Estimates, from a fitted model

# ML-estimated index of refraction; ML-estimated rigidity modulus [gigapascals]; ML-estimated high-frequency dielectric constant; ML-estimated thermal conductivity κ [W/(m K)]
Hg2Cu(VO4)2, 2.24 29 4.79 1.66
As3H30N7O12 [P2_1], 1.53 10 2.38 1.52
Na2MoCl6O18, 1.69 10 2.92 1.43
Yb2Co(SO4)2(TeO3)2, 1.78 31 3.26 2.23
Mg7Sn3O12F2, 1.79 79 3.09 6.6
K2Mg2(MoS4)3, 2.36 10 5.1 1.66
BeP, 3.33 90 10.4 16.6
CuSeO4, 1.87 29 3.62 3.10